A fitted model's guesses for known or invented materials:

crystal	symmetry	functional	remark	result
C1 In1 Zr6	#148	ML-r²SCAN	-	G-modulus 48 GPa
Ca<sub>3</sub>Y electrode on amorphous ZrO<sub>2</sub>, with 7 O/nm² at the interface	-	ML-r²SCAN	a learned potential made the glass	unrelaxed work of separation 3.6 J/m²